Estimates, from a fitted model

For each compound: ML-estimated Debye θ [K]; ML-estimated thermal conductivity [W/(m K)]; ML-estimated hardness [GPa]
CaGa5Nb, 356 27.0 4.39
Y1.6La0.4C3, 464 4.25 9.1
Co3Zn5F19, 410 2.98 3.67
GaPb4, 109 13.5 0.52
Ti3Bi2In3, 226 2.29 2.62
Ti2Al2Si9Ni4Ru21, 423 6.5 10.6
GdTiNb, 223 10.5 2.14
Gd3As, 203 1.81 2.38